# ML estimates for materials that may not exist (not simulated directly)

| Formula | Symmetry | Theory | Bandwidth of hyperbolic dispersion [eV] |
|---|---|---|---|
| SrNiGe | P6_3/mmc | ML-DFT (r2SCAN) | 0.44 |
| Ca2Ag3As | Fmmm | ML-DFT (r2SCAN) | 0.10 |
| BiGa6Ge2 | C2/m | ML-DFT (r2SCAN) | 0.00 |
| HfTaPd | P4/nmm | ML-DFT (r2SCAN) | 0.00 |
| CaZn5Al7 | Imm2 | ML-DFT (r2SCAN) | 0.00 |
| LaPdGa6 | P4/mmm | ML-DFT (r2SCAN) | 0.00 |
| CaMnCuAs3 | P2/m | ML-r²SCAN+rVV10 | 0.00 |
| Nb4CoAs3 | Pmmm | ML-DFT (r2SCAN) | 0.00 |
| BaLa2GeSe2 | P-3m1 | ML-r²SCAN+rVV10 | 0.00 |
| Al2Ga7 | P-31m | ML-DFT (r2SCAN) | 0.00 |
| NaGaGeTe3 | Cmcm | ML-r²SCAN+rVV10 | 0.00 |
| TaCr4Cu5 | P4/mmm | ML-DFT (r2SCAN) | 0.00 |
| Ca2NiAu4Sn3 | P-4m2 | ML-DFT (r2SCAN) | 0.00 |
| Ti3Ni7P4 | C2/m | ML-DFT (r2SCAN) | 0.00 |
| Si2N | Pmmn | ML-DFT (r2SCAN) | 1.11 |
| V5Mo | P-3m1 | ML-DFT (r2SCAN) | 0.00 |
| Sr4ZnIn | P4/mmm | ML-DFT (r2SCAN) | 0.00 |
| KLiSn | Cmcm | ML-DFT (r2SCAN) | 0.48 |
| Y4C2SSe | P-6m2 | ML-DFT (r2SCAN) | 0.00 |
| Si2Pd3SnAs4 | P-4m2 | ML-DFT (r2SCAN) | 0.00 |
| Zr3PtIn3Sn2 | P-62m | ML-DFT (r2SCAN) | 0.00 |
| TbAuGe | P63/mmc | ML-DFT (r2SCAN) | 0.00 |
| Y3Mg3Ag2Au | P-62m | ML-DFT (r2SCAN) | 0.00 |
| Ti6CuGa | I4/mmm | ML-DFT (r2SCAN) | 0.00 |
| CoTiPt2 | P4/mmm | ML-DFT (r2SCAN) | 0.00 |
| Y3Mg4Ag3Ge5Rh2 | Pm | ML-DFT (r2SCAN) | 0.00 |
| TiRh3Zn2 | P4/mmm | ML-DFT (r2SCAN) | 0.00 |
| IrCu2Y5 | I4/mmm | ML-DFT (r2SCAN) | 0.00 |
| Nb2V3P2 | C2/m | ML-DFT (r2SCAN) | 0.00 |
| MgZn14Si | Amm2 | ML-DFT (r2SCAN) | 0.00 |
| Ba2PdAuMg4 | Amm2 | ML-DFT (r2SCAN) | 0.00 |
| Mg2Rh2Sn | Immm | ML-DFT (r2SCAN) | 0.00 |